Machine-learning estimates, not calculations

film of Pd3Sn(110) on Sc3InN(110); ML-estimated r2SCAN+rVV10; work of separation W_sep: 3.64 J m-2
film of ZnCr2O4(100) on ZnIn2Se4(100); ML-estimated r2SCAN+rVV10; work of separation W_sep: 0.94 J m-2
film of Mo2GaC(10-12) on TeO2(101); ML-estimated r2SCAN+rVV10 (remark: this method failed a lab check: work of separation); work of separation W_sep: 1.49 J m-2
film of CuS(0001) on K2O(111); ML-estimated r2SCAN+rVV10 (remark: this method failed a lab check: work of separation); work of separation W_sep: 0.71 J m-2
film of MnPt(001) on BaNb7O9(001); ML-estimated r2SCAN+rVV10; work of separation W_sep: 2.32 J m-2
film of Ti2AlN(0001) on Ta2Si(112); ML-estimated r2SCAN+rVV10; work of separation W_sep: 4.76 J m-2
Pnma Nb2C(011) on Pm-3m ThTe(110); ML-estimated r2SCAN+rVV10; work of separation W_sep: 2.08 J m-2
V-terminated A15-type V3Si(001)/Na(110) interface; ML-estimated r2SCAN+rVV10 (remark: this method has passed no lab check, and failed one on pairs that react); work of separation W_sep: 1.13 J m-2